Predictions of a model fitted to DFT for real and hypothetical materials (not first-principles results):

Compound	Space group	Case	Method	Remark	Result
AuZn on amorphous HfO2	-	-	ML-r2SCAN	a learned potential made the glass	unrelaxed W$_{sep}$ 1.08 J m⁻²
La$_{2}$Ag$_{2}$O$_{2}$TeSe	No. 99	point defect V$_{Te}$	ML-DD-RSH-CAM	further charges may be stable	E(1+/0) - E$_{VBM}$ 0.80 eV
TiCr2 on α-Ga2O3(11-20)	-	-	ML-r2SCAN	-	interface energy per unit area -3.49 J m⁻²
ordered Ga$_{0.25}$Al$_{0.75}$N	No. 8	point defect Fe$_{Ga}$, defect formation energy minimized over growth conditions	ML-r2SCAN with HSE06 band edges	further charges may be stable	defect formation energy with E$_{F}$ halfway between the VBM and CBM 1.39 eV
La2YMn4IrRh2	P4/mmm, tetragonal	-	ML-r2SCAN	-	estimated VBM–CBM gap 0.00 eV
Zr$_{16}$CdPbC$_{8}$Ga$_{6}$	No. 38	-	ML-PBEsol	-	G 90 GPa
Nd$_{2}$ThAs$_{3}$	No. 71	-	ML-r2SCAN+rVV10	4f levels left out	estimated VBM–CBM gap 0.00 eV
ordered Mg$_{0.75}$Cd$_{0.25}$Se	No. 31	(230) slab	ML-r2SCAN+rVV10	-	specific surface energy 0.54 J m⁻²